Surrogate-model predictions

| Formula | System | Theory | Equilibrium binding energy at mid-gap [eV] |
|---|---|---|---|
| 3C-SiC | O-on-C substitution next to a single As atom replacing C | estimated HSE06 | -0.8 |